Predictions of a model fitted to DFT for materials that may not exist.

When glassy Si0.96Sc0.04O1.37N0.41 is calculated with ML-DFT-HSE06 (remark: a learned potential made the glass), the predicted gap with tail states is 4.59 eV. We ran ML-DFT-HSE06 on glassy Ta2O5-doped Al2O3 (9 mol% Ta2O5) (remark: a learned potential made the glass) and found that its predicted gap with tail states is 5.22 eV. We ran ML-DFT-r2SCAN on amorphous La45Si41Y8Ti6 oxide (remark: a learned potential made the glass) and found that its predicted gap with tail states is 3.94 eV. When amorphous As50Ta43Ti7 oxynitride with 6% N is calculated with ML-DFT-r2SCAN (remark: a learned potential made the glass), the predicted gap with tail states is 2.99 eV.